Properties predicted by machine learning for known or invented materials.

Q: What does ML-r2SCAN give for Ta2Ru2Cu intermetallic (space group #166)?
A: The incompressibility is 239 GPa.

Q: What does ML-HSE06 give for Li6MgSe4 (space group P-42m)?
A: The estimated band gap E_g is 3.91 eV.

Task: estimate the ML-r2SCAN result for CaHf2Sn3As2O16 (space group #14).
Answer: CBM effective mass 0.41 m0

Q: What does ML-r²SCAN+rVV10 give for amorphous Nb2O5–SiO2 (55 mol% Nb2O5, 45 mol% SiO2) (remark: a learned potential made the glass)?
A: The formation energy E_f is -2.87 eV per atom.

Task: estimate the ML-DD-RSH-CAM result for W on Ta's site in SmTaO4 (space group C2/c) (remark: further charges may be stable; 4f levels left out).
Answer: ε(0/+) − E_v 4.27 eV

Task: estimate the ML-r2SCAN result for crystalline TiMoC2 on amorphous Al2O3 with 2 O/nm² between them (remark: a learned potential made the glass).
Answer: unrelaxed W_sep 2.27 J/m^2

Q: What does ML-r2SCAN give for the Ge_Rh + Rh_Ge antisite pair in AlGe2P2Rh (space group #8) (charge: 0)?
A: The ΔE for site exchange of a nearby atom pair is 1.92 eV.

Q: What does ML-r2SCAN give for PtPb4 on Ga2AsSb(001)?
A: The interface energy E_int is 0.52 J/m^2.

Task: estimate the ML-r2SCAN result for the (101) face of CoPd5 intermetallic (space group #123).
Answer: surface formation energy 1.78 J/m^2

Q: What does ML-HSE06 + SOC give for an In0.1875Al0.125Ga0.6875As0.1875P0.8125/Al0.375Ga0.625As heterostructure, coherently strained to (110)-oriented GaAs (remark: this method failed a lab check)?
A: The E_v(In0.1875Al0.125Ga0.6875As0.1875P0.8125) - E_v(Al0.375Ga0.625As) is -0.18 eV.

Q: What does ML-r²SCAN+U give for CuNiGaF6 (copper nickel gallium fluoride) (space group #163)?
A: The shear modulus of elasticity is 19.5 GPa.

Q: What does ML-r²SCAN+D4 give for the (100) face of Cs8SnSb4 (cesium tin antimonide) (space group #227)?
A: The VBM depth below vacuum is 2.04 eV.